Estimates, from a fitted model

Working with BaAs2Te2? Remember its ML-estimated formation enthalpy is -0.9 eV per atom.

Working with Br3SbSn2Te2? Remember its ML-estimated formation enthalpy is -0.49 eV per atom.

Working with Pt4Pb3? Remember its ML-estimated formation enthalpy is -0.19 eV per atom.

Working with CaN2Ge2? Remember its ML-estimated formation enthalpy is -0.60 eV per atom.